Estimated by a model fitted to DFT

1. m-HfO2, Ag_Hf–Mo_Hf pair: ML-HSE (remark: shallow levels aren't counted) charge-state transition level (1+/0) referenced to the VBM 1.21 eV
2. GaN, Cd_Ga–Cl_i pair: surrogate HSE (remark: shallow levels aren't counted) charge-state transition level (0/1-) referenced to the VBM 2.83 eV